Estimates, from a fitted model

# ML-estimated electrical resistivity ρ [μΩ cm]; ML-estimated temperature of fusion [K]; ML-estimated mean atomic volume [Å³]; ML-estimated total thermal conductivity [W/(m K)]; ML-estimated enthalpy of formation [eV/atom]
NdCo2Pb 106 1356 19.18 8.8 -0.27
EuCuIr 70 1442 18.58 12.9 -0.38
Mn3N 161 1555 10.94 12.3 -0.31
As2GdRu2 90 1834 17.33 11.3 -0.79
Ba2Nb2AsP 150 1756 25.8 1.75 -0.9
LuMn3B2 73 1801 11.77 10.8 -0.41
CuFe2S4 695 1182 16.37 3.92 -0.53
HfIrGe 211 2268 16.37 6.5 -0.9
AlGe2Pr2 89 1575 23.3 9.9 -0.8
Sr5Ir3 80 1188 29.2 7.6 -0.17
P63/mmc GaV3Ni2 136 1511 12.80 8.3 -0.28
PdHo6Sb2 163 1747 26.4 3.55 -0.9
La0.28Lu0.72As 109 2456 24.5 2.50 -1.6
Ce21Al8Sn7C12 137 1618 22.8 1.80 -0.61
Dy3Ga2Ni3Sn3 58 1411 19.27 14.3 -0.67
GdNi2Te2C 122 1329 18.87 4.53 -0.50